# Learned estimates of DFT results for materials that may not exist

CsZrInBr3F3 (C2) | ML-r2SCAN+rVV10 | ΔE_f: -2.50 eV/atom
Ag6SrAs3P5 (Pmm2) | ML-DFT (r2SCAN) | electrical resistivity at 300 K: 50 uOhm cm
Sn2TiO6 (P-31m) | ML-DFT (r2SCAN) | shear modulus G: 113 GPa
(0 0 1)-oriented Al3Ag5Mg2 surface (C2/c) | ML-DFT (r2SCAN) | γ_surf: 0.92 J/m^2
SRhSb (F-43m), (100) surface | an ML model of the study of adsorption in HSE06+D4 (starting from r2SCAN's structures) | CH3 adsorption energy (HSE06+D4): 0.57 eV
amorphous Si54H28N18 at 2.088 g/cm³ | ML-r2SCAN+rVV10 (remark: a learned potential made the glass) | Young modulus: 84 GPa
AgMg(110) on B-ended TiB2(0001) (aluminium diboride structure) | ML-r2SCAN+rVV10 (remark: this method failed a lab check) | ideal work of separation: 3.26 J/m^2
Fm-3m Pt(111) on P63/mmc CaIn2P2(0001) | ML-r2SCAN+rVV10 with HSE06 band edges (remark: this method failed a lab check) | φ_Bn: 1.19 eV